Machine-learning estimates, not calculations

| crystal | functional | remark | result |
|---|---|---|---|
| TiAl(101) on PdCoO2(01−12) (delafossite structure) | ML-r²SCAN+rVV10 | this method has passed no lab check, and failed one on pairs that react | separation work 3.55 J/m² |
| Pbcn FeAl3Si2(001) on Pm-3m Cu3Au(100) | ML-r²SCAN+rVV10 | - | ideal work of separation (W_sep) 3.42 J/m² |